Estimates from a network trained on simulations for materials that may not exist (not calculations)

Compound; Symmetry; System; Theory; Remark; Result
tetragonal ScFe2Ge2; I4/mmm, tetragonal; (001) facet; ML-DFT (r2SCAN); -; work function Φ 3.3 eV
GeSiSe glass (atomic ratio Ge:Si:Se = 13:31:56); -; -; ML-r2SCAN with HSE06's shift; "a learned potential made the glass; this method failed a lab check"; estimated band gap energy by the Tauc method 1.8 eV
triclinic C9H10O4; P1, triclinic; -; ML-r2SCAN+rVV10; -; estimated band gap 3.7 eV
orthorhombic OsAs2(010) contacted by hexagonal Nb4AlC3(0001); -; -; ML-r2SCAN+rVV10 with HSE06 band edges; this method failed a lab check; n-type barrier height 0.1 eV